Hf$_{2}$Zr$_{2}$TeO [P1], (100) face; ML-r2SCAN+D4; vacuum work function: 3.58 eV
TaLaCu$_{2}$Ga$_{2}$ [Amm2], (010) face; ML-r²SCAN; vacuum work function: 3.60 eV
V$_{4}$Mn$_{5}$Ru [P4/mmm], (112) face; ML-r²SCAN; vacuum work function: 4.17 eV
LiLaAu$_{2}$As$_{2}$ [P6$_{3}$/mmc], (0001) face; ML-r²SCAN; vacuum work function: 2.79 eV